Surrogate-model predictions

Formula, Theory, Remark, Result
P4/mmm FePt(001) on P-3m1 Ba5Ta4O15(0001), ML-predicted r²SCAN+rVV10, this method failed a lab check: work of separation, work of interfacial separation 0.26 J/m2
ZrRu(110) on top of V2AlC(0001), ML-predicted r²SCAN+rVV10, -, work of interfacial separation 4.52 J/m2
Nb(110) on Y2Si2O7(110) (thortveitite structure), ML-predicted r²SCAN+rVV10, this method failed a lab check: a work of adhesion's change between two substrates, work of separation (WoS) 1.55 J/m2
Nb(110) on top of Bi2O2Te(101), ML-predicted r²SCAN+rVV10, this method failed a lab check: work of separation, work of interfacial separation 3.25 J/m2
TiW(110) [bcc (110)] on top of BaBiO3(10-1), ML-predicted r²SCAN+rVV10, this method failed a lab check: work of separation, work of interfacial separation 4.25 J/m2
NiSi2(111) on top of TaNi3(001), ML-predicted r²SCAN+rVV10, -, work of interfacial separation 3.75 J/m2
HfSiS(001) on top of ZrN(100), ML-predicted r²SCAN+rVV10, -, work of interfacial separation 1.34 J/m2
Re(0001) on VSi2(0001) (C40 structure), ML-predicted r²SCAN+rVV10, "this method has passed no lab check, and failed one on pairs that react", work of separation (WoS) 4.92 J/m2
Zr5Al3C(0001) on top of GaPO4(0001), ML-predicted r²SCAN+rVV10, this method failed a lab check: work of separation, work of interfacial separation 3.49 J/m2
MgAu(100) on top of HfB2(10-11), ML-predicted r²SCAN+rVV10, -, work of interfacial separation 2.32 J/m2
C2/m Sr2Ru3O10(10-1) on Pm-3m TiRu(110), ML-predicted r²SCAN+rVV10, -, work of interfacial separation 5.21 J/m2
Cu6Sn5(100) on top of PaAs2(001), ML-predicted r²SCAN+rVV10, -, work of interfacial separation 1.22 J/m2
NaScO2(10-14) on top of PrOBr(001), ML-predicted r²SCAN+rVV10, -, work of interfacial separation 0.26 J/m2
Pt3Ge(101) on top of GaPO4(0001), ML-predicted r²SCAN+rVV10, this method failed a lab check: work of separation, work of interfacial separation 1.64 J/m2
N-terminated Ta2N(0001)/La(001) interface, ML-predicted r²SCAN+rVV10, "this method has passed no lab check, and failed one on pairs that react", work of separation (WoS) 3.03 J/m2
Im-3m W(110) on P42/nmc Nb4O5(101), ML-predicted r²SCAN+rVV10, -, work of interfacial separation 3.19 J/m2
P63/mmc K3As(0001) on Pnma SrZnO2(001), ML-predicted r²SCAN+rVV10, -, work of interfacial separation 0.52 J/m2
ZrIr3(100) on top of RbBr(100), ML-predicted r²SCAN+rVV10, this method failed a lab check: work of separation, work of interfacial separation 0.51 J/m2
TiAl(110) on top of Fe(110), ML-predicted r²SCAN+rVV10, -, work of interfacial separation 4.29 J/m2
ZnSnF6(01-12) on top of PtF4(110), ML-predicted r²SCAN+rVV10, -, work of interfacial separation 0.9 J/m2
TiGa3(001) on top of BaHCl(001), ML-predicted r²SCAN+rVV10, this method failed a lab check: work of separation, work of interfacial separation 0.52 J/m2
Fd-3m YNi2(110) on P63/mmc TiSe(10-10), ML-predicted r²SCAN+rVV10, -, work of interfacial separation 2.19 J/m2
V2C(010) on top of NbGa3(101), ML-predicted r²SCAN+rVV10, -, work of interfacial separation 3.78 J/m2
CuAl2(110) on top of MnPt(001), ML-predicted r²SCAN+rVV10, -, work of interfacial separation 3.56 J/m2
I4/mmm VNi3(001) on Pm-3m TmAu(111), ML-predicted r²SCAN+rVV10, -, work of interfacial separation 3.34 J/m2
Ca(001) on BaF2(110) (fluorite structure), ML-predicted r²SCAN+rVV10, this method failed a lab check: a work of adhesion's change between two substrates, work of separation (WoS) 0.61 J/m2
P21/c Pd7Se2(001) on P63/mmc Ta3AlC2(0001), ML-predicted r²SCAN+rVV10, -, work of interfacial separation 3.95 J/m2
Dy(0001) on top of Pt2Si3(0001), ML-predicted r²SCAN+rVV10, -, work of interfacial separation 3.61 J/m2
Cu2ZnGeS4(001) on top of La2Si2O7(011), ML-predicted r²SCAN+rVV10, -, work of interfacial separation 0.89 J/m2
Au(111) on HfGeO4(112) (scheelite structure), ML-predicted r²SCAN+rVV10, this method failed a lab check: a work of adhesion's change between two substrates, work of separation (WoS) 0.88 J/m2
Sc3InN(110) on top of NaMgF3(001), ML-predicted r²SCAN+rVV10, this method failed a lab check: work of separation, work of interfacial separation 0.97 J/m2
Pnma Sr3SiO(010) on Pnma BiF3(010), ML-predicted r²SCAN+rVV10, -, work of interfacial separation 1.69 J/m2